None of the values below was calculated or measured; each is a machine-learned estimate of what the named method would yield. Some random noise has been added.

The Eb (positive if bound) for neutral pair from neutral constituents obtained with estimated HSE06 for the Ni interstitial neighboring a H substitutional on O in rutile (TiO2) is about 2.29 eV.
Based on estimated r2SCAN, the relaxed interfacial work of separation for LaAlO3(10-14) covered first with 12.3 atoms of Mn per square nanometre and then with Ru(0001) (remark: not checked against measurements) is estimated at 2.0 J/m^2.
[estimated HSE06] The binding energy (neutral pair from neutral constituents, energy cost of separating the pair) for a complex of a beryllium dopant on a silicon site and a niobium dopant on a germanium site in zinc-blende SiGe (ordered alloy) is 1.38 eV.
Our estimated r2SCAN+rVV10 estimate of the work of separation for Au(111) on NbSi2(11-21) with 4.3e14 atoms/cm² of F trapped beneath the film (remark: this method has passed no lab check, and failed one on pairs that react) is 1.4 J/m^2.
As for Cr(110)/KCl(110) with Cl at an areal density of 10.0 nm^-2 between film and substrate (remark: not checked against measurements), the relaxed work of adhesion with estimated r2SCAN comes out at 0.11 J/m^2.
In the case of interstitial Sc next to interstitial Zr in α-quartz GeO2 (P3121, No. 152), the pair binding energy (neutral defects, positive if bound) from estimated HSE06 is about 1.47 eV.
Checked the estimated r2SCAN relaxed separation work for MgB-terminated MgB2(10-14) covered first with a sheet density of 7.8e14 F atoms per cm² and then with Al(111) (remark: not checked against measurements) and got 0.52 J/m^2.
Here the interfacial work of separation for baddeleyite-structured HfO2(-111) covered first with 1/3 ML of N and then with Ta(110) (remark: not checked against measurements) is given by estimated r2SCAN as about 1.37 J/m^2.
The table lists the estimated r2SCAN interfacial work of separation for MgF2(110) coated with Ag(001), with 11.1 atoms/nm² of F at the boundary (remark: not checked against measurements) as 0.8 J/m^2.
Checked the estimated HSE06 binding energy Eb for neutral defects (positive if bound) for the As_Ge-Co_Si complex in zincblende SiGe (an ordered alloy) and got 1.83 eV.
Estimated r2SCAN | the Mg_Ge substitutional defect sitting between the Zr3Au (relaxed from COD 1510331) film and the Ge(001) surface (remark: an idealized interface) | dopant segregation energy (positive if the dopant prefers the semiconductor interior to every interface site) | -1.96 eV
Within the estimated r2SCAN approximation, the dopant segregation energy for the Al_Si substitutional defect in the interfacial region of YAs (rock salt)/Si(001) (remark: an idealized interface) takes the value about -1.4 eV.
Question: For the Ru(0001)-on-Ti-terminated PbTiO3(100) interface carrying B at 0.45 monolayer coverage (remark: this method failed a lab check: a work of adhesion's change between two substrates), what is the relaxed work of adhesion in estimated r2SCAN+rVV10? Answer: about 3.07 J/m^2.
